Estimates, from a fitted model

For each compound: ML-estimated Young's modulus [GPa]; ML-estimated bulk modulus [GPa]
H$_2$SC$_{4.85}$O$_{0.15}$N = 15.2 12
Ca$_2$Ti = 33.6 28
Bi4Pt3O12 = 174 160
Tb0.8Ho0.2Al2Ge2 = 97 79
Na2PdAs2 = 43.0 34
NdMn$_{2.89}$Fe$_{3.11}$Ge$_6$ = 198 140
LuNi$_{0.6}$Co$_{0.4}$Sb = 143 100
Hf$_2$Sb$_3$C$_4$N [Fm$\bar{3}$m, cubic] = 91 63
H27N8Na2Sb3 [P21/m] = 17.5 11
Mo0.54Fe0.37Ga0.063Ni0.027 = 241 230
Zr$_{0.0034}$Ti$_{0.1666}$Ta$_{0.79}$V$_{0.04}$C = 518 320
zircon-type O$_4$SiTi = 292 220
Li$_2$PH$_5$O$_6$ = 46.5 33
Ni$_{0.11}$Zn$_{0.89}$ = 124 100
Ti$_2$Zr$_3$C$_2$Sb$_3$ = 173 120
CaMn$_2$Ge$_3$Cu = 119 80
Ga$_{0.94}$Al$_{0.06}$Te = 38.6 30
Fe$_2$SeBr$_{20}$ [Fd$\bar{3}$m, cubic] = 12.7 11
Ag$_2$Te$_{0.86}$Se$_{0.14}$ = 35.9 60
Mg0.8Ir0.2 = 90 69
Tm$_2$MnFeS$_6$ = 86 70
TiIn4C4 = 137 110
Ta7Mn6 = 279 200
V$_3$Co$_{10}$ = 274 190
CoGaMnPd = 141 150
Ni(CAs)$_2$ = 54 42
Zr$_5$Ga$_3$ = 162 110
Zn$_4$Bi$_6$TeN$_{12}$ = 110 90
Ti3Si0.55Ge0.45C2 = 319 170
NiW = 329 270
Ti$_{0.24}$Ta$_{0.76}$B = 526 280
RbDyF4 = 57 49